These calculated values have been blurred a little, so none is exact.

The approximate r2SCAN meta-GGA value of the lowest energy found relative to the nearest-neighbour configuration for defects 3.56 Å apart in charge state +1 for a nearest-neighbor Sn_{C}–As_{C} pair in C (carbon) (Fd-3m) (remark: As_C–Sn_C(+1) may not be converged) is -3.0 eV.
Within approximate r2SCAN meta-GGA, the lowest energy found relative to the nearest-neighbour configuration for defects 3.61 Å apart in charge state -1 for a nearest-neighbor F_{O}–Ca_{Zr} pair in monoclinic zirconia (P2_1/c) comes to 0.3 eV.
Approximate r2SCAN meta-GGA | a nearest-neighbor In_{Sn}–F_{O} pair in rutile tin dioxide | lowest energy found relative to the nearest-neighbour configuration for defects 3.61 Å apart in charge state 0 | about 0.4 eV
With approximate r2SCAN meta-GGA, the lowest energy found relative to the nearest-neighbour configuration for defects 3.85 Å apart in charge state -1 for a nearest-neighbor Zn_{Al}–Y_{Al} pair in alpha-alumina is about 0.13 eV.
